About these data: all values are estimated by a machine-learned model of the named method and are neither calculated nor measured. Some random noise has been added.

In the case of an extra Zr atom between lattice sites placed at the Sr5Ge3-on-Ge(110) interface (remark: an idealized interface), the interface segregation energy (lowest-energy interface site minus semiconductor bulk site) from ML-predicted DFT (r2SCAN) is -1.94 eV.
For the Ta5Si3/Si(111) interface with the Cu interstitial (remark: an idealized interface), the ML-predicted DFT (r2SCAN) segregation energy (energy change on moving the dopant from inside the semiconductor to its most stable interface site) is -1.5 eV.
As for Sc at an interstitial site located at the Si(111)/K (bcc) boundary (remark: an idealized interface), the segregation energy (minimum dopant energy over interface sites minus its energy within the semiconductor) with ML-predicted DFT (r2SCAN) comes out at -2.2 eV.
When substitutional S on the Si site at the interface of TiSi on SiGe(110) (remark: an idealized interface) is treated with ML-predicted DFT (r2SCAN), the segregation energy (dopant energy at the best interface site minus that inside the semiconductor) is -2.7 eV.
The ML-predicted DFT (r2SCAN) functional places the best-site segregation energy for one F atom in an interstitial position at the plane of contact between amorphous Lu0.8Nb0.2O1.7 and Ge(100) (remark: an idealized interface; a learned potential made the glass) at -1.5 eV.
The entry for a substitutional As atom at the junction of NbB2 and Si(110) (remark: an idealized interface) records the ML-predicted DFT (r2SCAN) interface segregation energy (lowest-energy interface site minus semiconductor bulk site) as about -0.9 eV.
For an interstitial W atom at the Si(100) face beneath a layer of amorphous In0.9P0.1O1.6 (remark: an idealized interface; a learned potential made the glass), the ML-predicted DFT (r2SCAN) solute segregation energy (energy with the dopant at its preferred interface site less that with it in the semiconductor) is -0.5 eV.
Based on ML-predicted DFT (r2SCAN), the segregation energy (minimum dopant energy over interface sites minus its energy within the semiconductor) for a single Ru interstitial sitting between the CoSi film and the SiGe(100) surface (remark: an idealized interface) is estimated at about -3.0 eV.
Estimated interface segregation energy (lowest-energy interface site minus semiconductor bulk site) for a single As atom replacing Si at the interface of SiGe3(001) with an overlayer of amorphous Hf0.7Ga0.3O1.85 (remark: an idealized interface; a learned potential made the glass) (ML-predicted DFT (r2SCAN)): -0.2 eV.
What does ML-predicted DFT (r2SCAN) give for the segregation energy per atom (most stable interface position minus a position inside the semiconductor) of HfGe2 on Si(110) with As at a site normally held by Si at the interface (remark: an idealized interface)? about -0.7 eV.
Estimated interface segregation energy for the Ta2Co/Si(100) heterointerface hosting the Zr interstitial (remark: an idealized interface) (ML-predicted DFT (r2SCAN)): -2.66 eV.
